Learned estimates of DFT results (not calculations):

[ML-r2SCAN with HSE06 band edges] Ca16Cu7CCl7O18 [No. 166], O-site F (FO) (remark: further charges may be stable): (0/-1) level relative to the valence band maximum = 2.15 eV
[ML-r2SCAN] Na in Ir at 800 K: Gibbs energy of GB segregation = -0.90 eV
[ML-r2SCAN, from the Fermi surface] SrIn2Ge6As2 [P3m1]: mean plasma energy ħω_p = 0.83 eV
[ML-HSE06 with spin–orbit coupling] interface of AlAs with Al0.75Ga0.25As0.9375Sb0.0625, pseudomorphic on GaAs(001) (remark: this method failed a lab check): band offset CBM(Al0.75Ga0.25As0.9375Sb0.0625) − CBM(AlAs) = 0.12 eV
[ML-r2SCAN] CuIn2Se4 [No. 121]: plasma frequency = 2.56 eV
[ML-r2SCAN] Ti5Ta3Au2B4C4 [No. 194]: shear modulus of elasticity = 139 GPa
[ML-r2SCAN+rVV10 with HSE06 band edges] interface between CuAu(101) and ZrSiO4(100): barrier height ΦBn = 2.21 eV
[ML-HSE06 on a learned potential's paths] Cs2MgTe2 [No. 36], migration of the Te vacancy, ion charge: 2, path: the easiest: E_mig = 0.87 eV
[ML-r2SCAN with HSE06's shift] a-Zr0.83Hf0.17O2 (remark: a learned potential made the glass; this method failed a lab check): estimated Tauc band gap = 5.09 eV
[ML-r2SCAN] BaPd3Ag2 [No. 191]: heat of formation = -0.36 eV/atom
[ML-r2SCAN+rVV10 with HSE06 band edges] tetragonal WSi2(101)/tetragonal Sr3Ti2O7(001) Schottky contact, lattice match 2 (remark: this method failed a lab check): barrier height ΦBn = 0.24 eV
[ML-r2SCAN] amorphous Si95La5 oxynitride with 6% N (remark: a learned potential made the glass): estimated band gap including tail states = 4.05 eV